Estimates from a network trained on simulations for real and hypothetical materials (not calculations):

Q: What does ML-r²SCAN give for CaPd2Al2 in R-3m?
A: The interband ε2 (1.25 eV) is 20.9.

Task: estimate the ML-r²SCAN result for TaNi5Be2 in P4/nmm, tetragonal.
Answer: interband ε2 (1.25 eV) 36.5

Q: What does ML-r²SCAN give for Ca2NiAs3 in Fmmm, orthorhombic?
A: The interband ε2 (1.25 eV) is 11.9.

Task: estimate the ML-r²SCAN result for Ca2Ag5Sn4Pd4 in C2/m.
Answer: interband ε2 (1.25 eV) 26.6

Task: estimate the ML-r²SCAN result for Ni2MnSb in Fm-3m.
Answer: interband ε2 (1.25 eV) 9.3

Q: What does ML-r²SCAN give for Nb9Ru4In5 in I4/mmm, tetragonal?
A: The interband ε2 (1.25 eV) is 37.5.

Task: estimate the ML-r²SCAN result for Ti12NbAlFe10 in P4/nmm.
Answer: interband ε2 (1.25 eV) 29.6

Q: What does ML-r²SCAN give for CaMgMnTi3O8 in R3m, rhombohedral?
A: The interband ε2 (1.25 eV) is 1.81.

Task: estimate the ML-r²SCAN result for Ca2YPd2 in C2/c, monoclinic.
Answer: interband ε2 (1.25 eV) 24.1

Task: estimate the ML-r²SCAN result for Sr3Ca3In5PdAu3 in P3m1, trigonal.
Answer: interband ε2 (1.25 eV) 21.3

Q: What does ML-r²SCAN give for Ni2PdAu in P4/nmm, tetragonal?
A: The interband ε2 (1.25 eV) is 31.4.

Q: What does ML-r²SCAN give for Ta3AlFe2Ni6 in Pm-3m, cubic?
A: The interband ε2 (1.25 eV) is 25.8.

Task: estimate the ML-r²SCAN result for CaAu2ZnGa in I-4m2, tetragonal.
Answer: interband ε2 (1.25 eV) 26.0

Task: estimate the ML-r²SCAN result for YMg2Ti12In2N9 in P-6m2, hexagonal.
Answer: interband ε2 (1.25 eV) 28.6

Task: estimate the ML-r²SCAN result for Pt2Ag4Au3 in P-1, triclinic.
Answer: interband ε2 (1.25 eV) 19.5

Task: estimate the ML-r²SCAN result for CaZn11Mg in C2/m, monoclinic.
Answer: interband ε2 (1.25 eV) 48.8

Task: estimate the ML-r2SCAN+U result for Sr2CuRuO6 in I4/m, tetragonal.
Answer: interband ε2 (1.25 eV) 2.25

Task: estimate the ML-r²SCAN result for TiIrCu in C2/m, monoclinic.
Answer: interband ε2 (1.25 eV) 26.5

Task: estimate the ML-r²SCAN result for Nd2GaRh2Se in P-6, hexagonal.
Answer: interband ε2 (1.25 eV) 22.1

Q: What does ML-r²SCAN give for ScMn6Sn2Ge4 in P6/mmm?
A: The interband ε2 (1.25 eV) is 31.5.

Task: estimate the ML-r²SCAN result for ScZnC2 in R-3m.
Answer: interband ε2 (1.25 eV) 13.7

Task: estimate the ML-r²SCAN result for Zr4Cr2ON in P-3m1, trigonal.
Answer: interband ε2 (1.25 eV) 29.4

Task: estimate the ML-r²SCAN result for SrSn6 in P4/nbm.
Answer: interband ε2 (1.25 eV) 42.0

Q: What does ML-r2SCAN+rVV10 give for CaAu2Bi2 in P21/m, monoclinic?
A: The interband ε2 (1.25 eV) is 28.3.